crystal; space group; theory; result
NaHoF4; P-1; ML-DFT (r2SCAN); electronic permittivity 2.23
orthorhombic SrTe₃S₆; Cmc2₁, #36; ML-hybrid DFT (HSE06); electronic permittivity 10.2
orthorhombic BaCd₃Te₆S₂; Pna2₁, #33; ML-r2SCAN and r2SCAN+rVV10; electronic permittivity 8.9
rhombohedral Rb₈GeO₆; R3̄, #148; ML-hybrid DFT (HSE06); electronic permittivity 2.85
tetragonal AgLuW₂O₈; I4̄, #82; ML-DFT (r2SCAN); electronic permittivity 4.57
trigonal LaLuIrO₆; P3̄1c, #163; ML-hybrid DFT (HSE06); electronic permittivity 5.27
orthorhombic SrHf(PO₄)₂; Pmc2₁, #26; ML-DFT (r2SCAN); electronic permittivity 2.87
orthorhombic Ti₇Si₃O₂₀; Cmmm, #65; ML-DFT (r2SCAN); electronic permittivity 5.63
cubic Rb₂NaTmCl₆; Fm3̄m, #225; ML-hybrid DFT (HSE06); electronic permittivity 2.58
hexagonal K₇P₃; P6₃/mmc, #194; ML-DFT (r2SCAN); electronic permittivity by r2SCAN 6.05
monoclinic Zn₄TiGe₂SiN₈; P2, #3; ML-r2SCANh; electronic permittivity 5.46
cubic Zn₂HfO₄; Fd3̄m, #227; ML-DFT (r2SCAN); electronic permittivity 4.13
cubic Cu₃B₇O₁₃Cl; -; ML-hybrid DFT (HSE06); electronic permittivity 3.31
orthorhombic LuCrO₃; Pnma, #62; ML-r2SCAN+U and HSE06; electronic permittivity 4.63
rhombohedral TaV₃FeNiIrO₁₆; R3, #146; ML-hybrid DFT (HSE06); electronic permittivity 5.90
orthorhombic AgCrS₂; Cmc2₁, #36; ML-r2SCAN+U and HSE06; electronic permittivity 8.7
Tm3Cd2Mo5S8O12; P-1; ML-hybrid DFT (HSE06); electronic permittivity 5.51
monoclinic RbBaNbO₄; C2/m, #12; ML-r2SCANh; electronic permittivity 2.89
monoclinic SnHgSi₃P₅; C2, #5; ML-DFT (r2SCAN); electronic permittivity by r2SCAN 13.4
triclinic FeSb₂F₁₂; P1̄, #2; ML-r2SCAN+U+rVV10 and HSE06; electronic permittivity 2.16
triclinic ZnBeAlGe₂BN₆; P1, #1; ML-DFT (r2SCAN); electronic permittivity by r2SCAN 4.99
monoclinic Zn₉Ge₃SeS₁₄; P2₁/m, #11; ML-r2SCAN and r2SCAN+rVV10; electronic permittivity 5.51
SrLaAlO4; I4mm; ML-DFT (r2SCAN); electronic permittivity 4.01
CsLiMgS2; I-4m2; ML-DFT (r2SCAN); electronic permittivity 3.66
tetragonal Sr₂GdZn₂NbO₈; I4/mcm, #140; ML-hybrid DFT (HSE06); electronic permittivity 4.23
orthorhombic ZnMoP₂O₉; Ama2, #40; ML-DFT (r2SCAN); electronic permittivity by r2SCAN 3.22
MgSbAsO6; P-31c; ML-hybrid DFT (HSE06); electronic permittivity 3.41
rhombohedral Be₆SnHg₈GeTe₁₆; R3, #146; ML-r2SCAN and r2SCAN+rVV10; electronic permittivity 11.0
monoclinic SrVHTeO₆; P2₁/c, #14; ML-DFT (r2SCAN); electronic permittivity 3.64
Sr2CdCrN4; P-4n2; ML-DFT (r2SCAN); electronic permittivity 6.76
triclinic Cs₂KBa₂W₂O₈(PO₄); P1̄, #2; ML-r2SCAN0; electronic permittivity 2.49
spinel LiAl₅O₈; -; ML-DFT (r2SCAN); electronic permittivity by r2SCAN 2.97